Estimates, from a fitted model

For each compound: ML-estimated T_m [K]; ML-estimated bulk modulus B [GPa]; ML-estimated enthalpy of formation [eV atom⁻¹]; ML-estimated Debye temperature [K]; ML-estimated volume per atom [Å³]
TaAu3 (Pmmn) 1600, 193, -0.09, 223, 16.8
LuISe 1700, 24.3, -1.82, 152, 33
LuNiAs2 1500, 104, -0.86, 265, 17.4
GaFeCu2S4 1300, 80, -0.63, 324, 18.7
Al5Sc3O12 2200, 201, -3.64, 824, 9.9
OsGe2 1600, 193, -0.10, 383, 15.5
InSBr 940, 21.0, -0.90, 169, 27
LiAg2 910, 63, -0.13, 218, 17.1
CdMn2 1300, 84, 0.04, 315, 16.3
TiMn2P4 (Fd-3m) 1500, 139, -0.69, 594, 13.7
EuMgS2 1800, 58, -2.08, 320, 22
Ta3Gd2 1900, 85, 0.00, 192, 23
HAgC2N2 400, 15.5, 0.34, 167, 14.0
IrNi 2000, 275, 0.02, 389, 12.6
LaK3Cl6 940, 17.4, -2.43, 195, 32
Co4OI6 760, 16.1, -0.42, 129, 30